compound; space group; case; method; remark; result
tetragonal AgCu2PSe4; I-42m; S incorporated on the Se sublattice, in the growth that favours it most; ML-r2SCAN with HSE06 band edges; further charges may be stable; defect formation energy at mid-gap 0.06 eV
InAs; P63mc; O on As's site, in the growth that favours it most; ML-r2SCAN with HSE06 band edges; further charges may be stable; defect formation energy at mid-gap 1.38 eV
monoclinic gallium niobate; C2/m; Pt incorporated on the Nb sublattice, in the growth that favours it most; ML-r2SCAN with HSE06 band edges; further charges may be stable; defect formation energy at mid-gap 1.48 eV
tetragonal zinc indium tin phosphide (ZnIn2SnP4); I-42m; As incorporated on the Sn sublattice; an ML model of the study of a defect (r2SCAN, against HSE06's band edges); further charges may be stable; defect formation energy E_f (E_F at midgap, most favorable chemical potentials) 1.10 eV
tetragonal ordered Mg0.25Hg0.5Cd0.25Te; I-42m; Hg-on-Cd antisite defect, in the growth that favours it most; ML-r2SCAN+rVV10 with HSE06 band edges; further charges may be stable; defect formation energy at mid-gap 0.00 eV
monoclinic ErMoO4F; P2_1/c; Co incorporated on the Er sublattice, in the growth that favours it most; ML-r2SCAN with HSE06 band edges; further charges may be stable; defect formation energy at mid-gap 1.78 eV
orthorhombic yttrium(III) selenide; Fddd; Zr incorporated on the Y sublattice, in the growth that favours it most; ML-r2SCAN+rVV10 with HSE06 band edges; further charges may be stable; defect formation energy at mid-gap -0.38 eV
CaZr2TeO8; Cmmm; F on O's site, in the growth that favours it most; ML-r2SCAN with HSE06 band edges; further charges may be stable; defect formation energy at mid-gap 0.21 eV